According to ML-DFT-PBEsol, Yb10Pd17 intermetallic (space group F-43m) has an estimated electronic band gap of 0.00 eV.